## PbTiO3/PbHf0.5Ti0.5O3 on SrTiO3(001)
an ML model of a dielectric-dependent hybrid with spin–orbit coupling results
remark: this method failed a lab check
valence band lineup (first layer measured from the second layer): 0.1 eV

## (Eu,Ho)O_x-inserted amorphous SiO2/HfO2 (inserted cations: 75% Eu, 25% Ho)
ML-DFT-r2SCAN results
remark: a learned potential made the glass; this method failed a lab check; the HfO2 is largely crystalline
change in threshold voltage: -0.40 V

## C2/c Ta2O5(100) on Pa-3 MgTe2(100)
ML-r2SCAN+rVV10 results
remark: this method failed a lab check
work of separation (WoS): 0.5 J/m²

## amorphous Ag33Al31Si20In16 oxide
ML-r2SCAN+rVV10 results
remark: a learned potential made the glass
elastic modulus: 86 GPa